Estimated by a model fitted to DFT

[ML-HSE06] cubic Y2O3 (space group Ia-3), complex of an interstitial Na atom and Si substituting for Y at nearest-neighbour separation (remark: shallow levels aren't counted): +2/0 ionization level above the VBM = 4.39 eV
[ML-predicted HSE06] zinc-blende SiGe, N in place of one Ge atom next to substitutional Pd on the Si sublattice, an ordered alloy (remark: shallow levels aren't counted): thermodynamic charge transition level (0/-1) from the valence band = 0.4 eV
[surrogate HSE06] rhombohedral LaAlO3, interstitial Ni atom directly beside the Mn interstitial (remark: shallow levels aren't counted): ε(+5/+4) − E_V = 1.43 eV
[ML-predicted HSE06] hexagonal La2O3, Al_La-K_La complex (remark: shallow levels aren't counted): ε(0/-2) above the valence band maximum = 1.34 eV
[ML-HSE06] α-Al2O3, substitutional S on the O sublattice next to an O_i interstitial (remark: shallow levels aren't counted): 0/-2 charge-state transition energy above the VBM = 4.48 eV
[ML-estimated HSE06] zinc-blende CdTe, phosphorus in place of one tellurium atom beside a beryllium atom occupying a cadmium site (remark: shallow levels aren't counted): transition level for +1/-1 relative to the VBM = 0.21 eV
[ML-predicted HSE06] Hf0.5Zr0.5O2 in hafnia's polar orthorhombic form, with Hf and Zr in alternate (001) planes, C occupying one Zr site immediately neighbouring the La_Hf substitutional defect (remark: shallow levels aren't counted): location of ε(0/-1) above the valence band edge = 1.16 eV
[ML-estimated HSE06] α-Ge, nearest-neighbor pair of S replacing a Ge atom and P substituting for Ge (remark: shallow levels aren't counted): +1/-1 charge-state transition energy above the VBM = 0.74 eV
[estimated HSE06] HfSiO4 (space group I41/amd), Al_Si-Mn_i pair (remark: shallow levels aren't counted): energy of the 0/-1 transition above the valence band top = 4.87 eV
[ML-HSE06] InGaZnO4 (space group P2/m), Ti on the In site paired with Zn replacing a Ga atom, an ordered alloy (remark: shallow levels aren't counted): +1/0 thermodynamic level (from VBM) = 0.35 eV
[ML-HSE06] monoclinic HfO2 (space group P21/c), one Si atom in place of a host O atom and a vacancy on the Hf sublattice side by side (remark: shallow levels aren't counted): -4/-6 level, VBM-referenced = 4.64 eV
[ML-HSE06] rutile SnO2, N in place of one O atom paired with a W_Sn substitution (remark: shallow levels aren't counted): E(+1/0) − E_VBM = 2.82 eV
[ML-predicted HSE06] α-quartz SiO2, complex of substitutional Hf on the Si site and Re occupying one Si site at nearest-neighbour separation (remark: shallow levels aren't counted): +3/+2 level relative to the VBM = 0.83 eV
[surrogate HSE06] anatase TiO2, aluminum atom occupying a titanium site next to silicon substituting for oxygen (remark: shallow levels aren't counted): +1/-1 thermodynamic level (from VBM) = 3.23 eV
[ML-predicted HSE06] zincite (ZnO), Sn atom occupying a Zn site beside substitutional Re on the Zn sublattice (remark: shallow levels aren't counted): (+5/+4) level measured from the valence band maximum = 0.57 eV
[estimated HSE06] monoclinic Ga2O3, C on Ga's site next to a vacancy of O (remark: shallow levels aren't counted): +3/+1 thermodynamic level (from VBM) = 2.87 eV